formula; method; remark; n-type SBH [eV]
rhombohedral LiTaO3(11-20) contacted by orthorhombic Ni2Si(001); ML-r2SCAN+rVV10 with HSE06 band edges; this method failed a lab check; 1.0
orthorhombic CaH2(011) contacted by tetragonal Sn(100), coincidence cell 3; ML-r2SCAN+rVV10 with HSE06 band edges; this method failed a lab check; 1.6
rhombohedral ZnSnF6(01-12) contacted by cubic HoS(100); ML-r2SCAN+rVV10 with HSE06 band edges; "this method failed a lab check; 4f levels left out"; 0.2
Im-3m Cr(111) on 6H SiC(0001)B; ML-r2SCAN+rVV10 with HSE06 band edges; this method failed a lab check; 0.8
cubic GaN(110) contacted by hexagonal ThNi2(10-10), coincidence cell 2; ML-r2SCAN+rVV10 with HSE06 band edges; this method failed a lab check; 0.9
cubic ZnS(110) contacted by orthorhombic Ru2Si(010); ML-r2SCAN+rVV10 with HSE06 band edges; this method failed a lab check; 1.2
orthorhombic PrScO3(100) contacted by tetragonal WB(001); ML-r2SCAN+rVV10 with HSE06 band edges; "this method failed a lab check; 4f levels left out"; 2.4
cubic YN(100) contacted by cubic Al(111); ML-r2SCAN+rVV10 with HSE06 band edges; this method failed a lab check; -0.3